Surrogate-model predictions

| Crystal | Method | Ideal work of separation (W_sep) [J/m²] |
|---|---|---|
| Fm-3m Co2MnAl(110) on Im-3m Na(110) | ML-predicted r2SCAN+rVV10 | 1.34 |
| F-43m BeS(100) on R-3c AlF3(01-12) | ML-predicted r2SCAN+rVV10 | 1.46 |